Estimates, from a fitted model

# ML-estimated forbidden gap [electron volts]; ML-estimated volume modulus [GPa]; ML-estimated atomic volume Ω [Å³]; ML-estimated melting temperature T_m [K]
BiI0.4Br0.6 0.17, 19.2, 35.6, 629
H30Ir2PtBrN10Cl9 2.48, 18.2, 11.69, 504
sodium chromium chloride NaCrCl4 (space group P2_12_12_1, #19) 2.44, 17.6, 23.5, 741
CuTaIN2 1.45, 69, 17.82, 1312
cesium magnesium selenide Cs2Mg3Se4 3.59, 23.9, 30.7, 1391
SnTlPS4 2.29, 18.5, 25.4, 798
MnBr2O6 2.60, 21.5, 15.12, 539
Zn0.06Mg0.94In2Se2S2 2.22, 46.1, 25.1, 1301
cobalt zinc chromium oxide Co0.9Zn0.1Cr2O4 2.84, 209, 10.32, 2339
Mn7ZnS8 (space group P63mc) 3.09, 61, 20.6, 1566
Al2MnGeO6 4.48, 153, 10.69, 1677
Ir2Sn3Se2.99S0.01 0.44, 111, 22.3, 1486
Rb12CoSn3I2O18 2.56, 38.8, 19.92, 1116
La0.03Ga1.97O3 5.01, 184, 10.47, 1963
K0.96Tl0.04LaS2 3.56, 40.0, 28.9, 1718
Ba8B2TaO14 4.05, 73, 17.10, 1827